None of the values below was calculated or measured; each is a machine-learned estimate of what the named method would yield. Some random noise has been added.

Using estimated r2SCAN, we find that the segregation energy (dopant energy at the best interface site minus that inside the semiconductor) for C at a site normally held by Ge placed at the ScGe (CrB type)-on-Ge(111) interface (remark: an idealized interface) is -0.61 eV.
When substitutional Mg at the amorphous HfTiO4/Si(001) interface (remark: an idealized interface; a learned potential made the glass) is treated with estimated r2SCAN, the best-site segregation energy is -1.6 eV.
For a system consisting of an interstitial Zn atom at the interface of Ge(111) with an overlayer of NiSi2 (remark: an idealized interface), the estimated r2SCAN interface segregation energy (lowest-energy interface site minus semiconductor bulk site) is about -1.3 eV.
Our estimated r2SCAN estimate of the interface segregation energy (referenced to the dopant inside the semiconductor, negative if the best interface site attracts it) for one N atom in an interstitial position at the interface of RhSn2 on Si(111) (remark: an idealized interface) is -1.6 eV.
In the case of Mg substituting for Si at an interface site in the Ni2In3/Si(001) stack (remark: an idealized interface), the segregation energy (dopant energy at the best interface site minus that inside the semiconductor) from estimated r2SCAN is -3.1 eV.
Here the dopant segregation energy for a single Ga atom replacing Ge at the buried interface of TiAl3-covered Ge(111) (remark: an idealized interface) is given by estimated r2SCAN as -0.3 eV.
The short answer is that the estimated r2SCAN segregation energy (negative when the best interface site is more stable than a site inside the semiconductor) for an interface between Re and Ge(110) containing substitutional P (remark: an idealized interface) is -1.4 eV.
System: a single Cl interstitial at the boundary between SiGe(001) and a film of Ca (remark: an idealized interface); functional: estimated r2SCAN; dopant segregation energy: -6.6 eV.
The estimated r2SCAN value of the interfacial dopant segregation energy for an interface between ZrSi2 (C49) and Ge(110) containing Ga occupying one Ge site (remark: an idealized interface) is 0.0 eV.
The estimated r2SCAN value of the segregation energy (final minus initial energy as the dopant leaves the semiconductor interior for the best interface site) for B at an interstitial site located at the Si(111)/Hf5Si3 boundary (remark: an idealized interface) is -2.9 eV.
